ordered BaHf<sub>0.5</sub>Ti<sub>0.5</sub>As<sub>2</sub> (space group P2/m) by ML-r2SCAN -> reflectance (633 nm) 38.0 %
Y<sub>2</sub>Zn<sub>2</sub>FeCo<sub>3</sub>Ge<sub>6</sub> (space group P1) by ML-r2SCAN -> reflectance (633 nm) 48.7 %
ThSi (thorium silicide) (space group P-4b2) by ML-r2SCAN -> reflectance (633 nm) 55.9 %
Al<sub>2</sub>AuGe<sub>7</sub> (aluminum gold germanide) (space group P4mm) by ML-r2SCAN -> reflectance (633 nm) 56.2 %
Zn2Fe2O7 (space group Pbam) by ML-r2SCAN -> reflectance (633 nm) 37.0 %
CoIn<sub>6</sub>Sn<sub>2</sub> intermetallic (space group P-62m) by ML-r2SCAN -> reflectance (633 nm) 74.3 %
BaPd<sub>2</sub>Sb<sub>2</sub> (barium palladium antimonide) (space group P4/nmm) by ML-r2SCAN -> reflectance (633 nm) 55.4 %
Ti<sub>3</sub>Al<sub>9</sub>Si (titanium aluminum silicide) (space group P6<sub>3</sub>/mmc) by ML-r2SCAN -> reflectance (633 nm) 57.9 %
Nb<sub>3</sub>Mn<sub>2</sub>In intermetallic (space group P4/mmm) by ML-r2SCAN -> reflectance (633 nm) 58.2 %
Pd2Ir (space group I4/mmm) by ML-r2SCAN -> reflectance (633 nm) 78.8 %
Y<sub>3</sub>Mg<sub>50</sub>Zr intermetallic (space group P3m1) by ML-r2SCAN -> reflectance (633 nm) 80.5 %
La<sub>3</sub>AsP<sub>2</sub> (space group P-3m1) by ML-r2SCAN -> reflectance (633 nm) 32.3 %
NiMnCuGe (nickel manganese copper germanide) (space group Cm) by ML-r2SCAN -> reflectance (633 nm) 52.5 %
Ni<sub>4</sub>Cu<sub>5</sub> intermetallic (space group I4/mmm) by ML-r2SCAN -> reflectance (633 nm) 65.4 %
Zn<sub>5</sub>Fe<sub>2</sub>Ni<sub>2</sub>Sb<sub>16</sub>Pd<sub>11</sub> (space group C2/m) by ML-r2SCAN -> reflectance (633 nm) 60.3 %
ordered Mg<sub>3</sub>In<sub>0.75</sub>Ga<sub>0.25</sub> (space group P4/mmm) by ML-r2SCAN -> reflectance (633 nm) 83.8 %
MnCrNi<sub>4</sub>Ir<sub>2</sub> intermetallic (space group R-3) by ML-r2SCAN -> reflectance (633 nm) 65.8 %
ordered YSn<sub>1.5</sub>Si<sub>0.5</sub> (space group Pmm2) by ML-r2SCAN -> reflectance (633 nm) 60.4 %
K<sub>3</sub>Cu<sub>3</sub>Ag<sub>4</sub>H<sub>7</sub>F<sub>10</sub> (space group P-6) by ML-r2SCAN -> reflectance (633 nm) 7.9 %
MgFe<sub>2</sub>Ge (magnesium iron germanide) (space group P4/mmm) by ML-r2SCAN -> reflectance (633 nm) 56.8 %
SrPt<sub>2</sub>GaSn intermetallic (space group P4/nmm) by ML-r2SCAN -> reflectance (633 nm) 65.2 %
Ca<sub>4</sub>SbZn<sub>3</sub> (space group Pmm2) by ML-r2SCAN -> reflectance (633 nm) 54.1 %
Mn3AuN (space group P21/c) by ML-r2SCAN -> reflectance (633 nm) 47.9 %
SrLaPdPt intermetallic (space group Amm2) by ML-r2SCAN -> reflectance (633 nm) 45.3 %